Machine-learning estimates, not calculations

When the 3C-Ag(111)/B2 NdHg(111) interface is calculated with surrogate r2SCAN+rVV10, the ideal work of separation is 1.76 J m⁻². We ran surrogate r2SCAN+rVV10 on the B2 NdHg(111)/Cu3Au-type VIr3(111) interface and found that its ideal work of separation is 3.44 J m⁻². When the bcc Cr(110)/tetragonal AlInAs2(112) [zincblende (110)] interface is calculated with surrogate r2SCAN+rVV10 (remark: this method failed a lab check: work of separation), the ideal work of separation is 2.37 J m⁻². When the tetragonal Cu2HgGeS4(001)/mullite-type Bi2Al4O9(001) interface is calculated with surrogate r2SCAN+rVV10, the ideal work of separation is 0.53 J m⁻².